# Estimates from a network trained on simulations for materials that may not exist (not first-principles results)

TiZn2 on 3C-SiC(001) was studied in ML-r2SCAN with HSE06 band edges (remark: this method failed a lab check), where its n-type SBH equals 0.28 eV. Within ML-r2SCAN with HSE06 band edges, the Nb2AlC–BeTe (001) interface (remark: this method failed a lab check) is found to have an n-type SBH of 1.81 eV. Within ML-r2SCAN with HSE06 band edges, ErH2 on SiGe(001) (remark: this method failed a lab check; 4f levels left out) is found to have an n-type SBH of 0.33 eV. LaGe on SiGe(001) was studied in ML-r2SCAN with HSE06 band edges (remark: this method failed a lab check), where its n-type SBH equals 0.46 eV.